# Properties predicted by machine learning for real and hypothetical materials (not simulated directly)

ML-r²SCAN with HSE06 band edges run on tetragonal BaScON in No. 129, O interstitial (remark: further charges may be stable) finished: (0/−) CTL above the VBM = 1.15 eV
ML-HSE06 run on La5B4N9 in Pbcm finished: predicted band gap E_g = 2.40 eV
ML-HSE06 run on a-S64Te23Si13 (remark: a learned potential made the glass) finished: predicted energy gap excluding band tails = 2.20 eV
ML-r2SCAN run on a-Ge51Se30Fe19 (remark: a learned potential made the glass) finished: static relative permittivity ε_r = 21.4
ML-r2SCAN run on orthorhombic HfTi2O6 in No. 43, T = 300 K finished: κ_lat without phonon-isotope scattering = 3.3 W/m-K
ML-r2SCAN run on orthorhombic Rb2OsO5 in No. 62, (210) face, from the bulk band edges finished: ionisation energy = 5.73 eV
ML-r2SCAN run on triclinic Sr15CdIn16O40 in No. 1 (remark: without LO-TO splitting) finished: highest optical phonon frequency at Γ = 657 cm-1
ML-HSE06+SOC run on ZnMgS (Zn content 12.5%)/Al0.875Ga0.125As0.3125Sb0.6875 on GaSb(001) (remark: this method failed a lab check) finished: E_c(Al0.875Ga0.125As0.3125Sb0.6875) - E_c(Zn0.125Mg0.875S) = 0.18 eV
ML-r²SCAN+rVV10 run on tetragonal AcAg2Bi2 in No. 129 finished: formation energy from the elements = -0.43 eV atom⁻¹
ML-r²SCAN+rVV10 run on cubic K6MgCl8 in No. 225 finished: predicted band gap E_g = 5.65 eV
ML-PBEsol+SOC run on Y3Al7Pt6 in P31c finished: electrical resistivity at 300 K = 36.4 μΩ·cm
ML-r²SCAN+rVV10 with HSE06 band edges run on R-3m GeSb2Te4(0001) on R-3 Y6WO12(01-12) finished: E_v(GeSb2Te4) - E_v(Y6WO12) = 2.45 eV
ML-r²SCAN+rVV10 with HSE06 band edges run on ZrC (100) contact to monolayer MoSi2N4 (remark: this method failed a lab check) finished: electron Schottky barrier = 0.18 eV
ML-HSE06 run on Mn5(PO4)2(P2O7)2 in P-4m2 finished: predicted band gap E_g = 0.30 eV
ML-r²SCAN+rVV10 with HSE06 band edges run on CuScO2 (10-10)/InAs (110) interface finished: E_v(CuScO2) - E_v(InAs) = -1.05 eV
ML-r²SCAN with HSE06 band edges run on Ca2In contact to O-terminated diamond (100) (remark: this method failed a lab check) finished: electron Schottky barrier = 4.30 eV